All values below are estimates from a machine-learned model of what the named method would give, not calculations or measurements. Some random noise has been added.

In the case of an overlayer of TiN(001) on NiGe(111) (MnP structure) with 6.1 Mn atoms per square nanometre at the buried interface (remark: not checked against measurements), the work of adhesion (energy per area to part the interface into relaxed surfaces, leaving the impurity where the energy is lower) from estimated r2SCAN is 2.16 J/m².
The estimated r2SCAN+rVV10 prediction for the relaxed adhesion energy (work per area to split the interface, minimized over which surface keeps the impurity) of the interface between In(101) and molybdenum disilicide-type WSi2(001) containing N at 9.7 atoms per nm² (remark: this method has passed no lab check, and failed one on pairs that react) is 1.1 J/m2.
Next is the Ni(111)/baddeleyite-type ZrO2(001) interface with O at a coverage of 1/2 ML (remark: this method failed a lab check: a work of adhesion's change between two substrates), where estimated r2SCAN+rVV10 puts the relaxed work of separation at 0.77 J/m².
[estimated r2SCAN] The relaxed separation energy per unit area for the Ta(110)/Sr-ended SrHfO3(101) (orthorhombic perovskite structure) stack with a sheet density of 1.1e15 N atoms per cm² between the layers (remark: not checked against measurements) is 1.40 J/m2.
For the Rh(111)/PtCoO2(01-12) (delafossite structure) junction incorporating 3/4 ML of B (remark: this method has passed no lab check, and failed one on pairs that react), estimated r2SCAN+rVV10 gives the work of separation (relaxed separated slabs minus the joined interface, per unit area, with the impurity on its preferred side) as 2.5 J/m².
Density functional theory with estimated r2SCAN puts the relaxed separation energy per unit area for the Sb(0001)/A-type sesquioxide-type La2O3(0001) boundary decorated with F at a coverage of 3/4 ML (remark: not checked against measurements) at 0.8 J/m².
For Ta(110) deposited over O at 0.62 monolayer coverage on BeO(11-20) (wurtzite structure) (remark: this method failed a lab check: a work of adhesion's change between two substrates), we find the estimated r2SCAN+rVV10 work of separation to be 1.19 J/m².
For NiAl(110) deposited over N at an areal density of 13.4 nm^-2 on WSi-ended W5Si3(110) (W5Si3 structure) (remark: this method has passed no lab check, and failed one on pairs that react), the relaxed separation work at the estimated r2SCAN+rVV10 level of theory is 1.77 J/m².
Checked the estimated r2SCAN relaxed work of separation (impurity left on the energetically preferred surface) for V-ended SrVO3(001) (cubic perovskite structure) covered first with 8.2 atoms/nm² of Cl and then with Sn(100) (remark: not checked against measurements) and got 0.43 J/m2.
Q: What is the estimated r2SCAN+rVV10 film-substrate work of separation (including relaxation, with the impurity remaining on the surface where it is more stable) for the interface between Re(0001) and MoSi2(001) (molybdenum disilicide structure) containing an amount of C equivalent to 2/3 ML (remark: this method has passed no lab check, and failed one on pairs that react)? A: 3.5 J/m2.
Our estimated r2SCAN estimate of the work of adhesion (energy per area to part the interface into relaxed surfaces, leaving the impurity where the energy is lower) for a layer of Mo(110) on a substrate of Ti-ended PbTiO3(100) (tetragonal perovskite structure) with F at an areal density of 13.8 nm^-2 sandwiched between them (remark: not checked against measurements) is about 0.49 J/m2.
For W(110) in contact with andalusite-type Al2SiO5(001) across an interface containing 3.3 P atoms per square nanometre (remark: this method failed a lab check: a work of adhesion's change between two substrates), the work of separation expected from estimated r2SCAN+rVV10 is about 1.2 J/m².
Applied to Ni(111) on Ta-ended TaN(0001) (ε-TaN structure) with Mg at a dose of 2.9e14 cm^-2 where the two meet (remark: this method has passed no lab check, and failed one on pairs that react), estimated r2SCAN+rVV10 gives the relaxed separation work (lower of the values for leaving the impurity on the film or on the substrate) as about 4.4 J/m².
For the K(110)-on-N-ended ε-Fe2N-type Ta2N(0001) interface carrying B at a coverage of 0.83 ML (remark: this method has passed no lab check, and failed one on pairs that react), estimated r2SCAN+rVV10 gives the relaxed adhesion energy (work per area to split the interface, minimized over which surface keeps the impurity) as about 1.0 J/m2.
Based on estimated r2SCAN, the relaxed work of separation (impurity left on the energetically preferred surface) for the Na(110)/rhombohedral perovskite-type LaAlO3(11-20) junction incorporating S impurities at 6.2e14 cm⁻² (remark: not checked against measurements) is estimated at about 0.9 J/m2.
The work of separation obtained with estimated r2SCAN+rVV10 for MoSi-ended A15-type Mo3Si(001) covered first with 7.4 F atoms per square nanometre and then with Cu(111) (remark: this method has passed no lab check, and failed one on pairs that react) is 1.1 J/m2.
For the relaxed separation energy per unit area for Li3PO4(110) (lithiophosphate structure) covered first with a sheet density of 7.8e14 S atoms per cm² and then with Co(0001) (remark: not checked against measurements), the estimated r2SCAN value is 0.1 J/m².
Result for the Au(111)/Nb-ended aluminium diboride-type NbB2(0001) stack with 0.23 ML of B between the layers (remark: not checked against measurements), estimated r2SCAN level, work of separation (relaxed, with the impurity staying on whichever surface gives the lower energy): 3.5 J/m2.
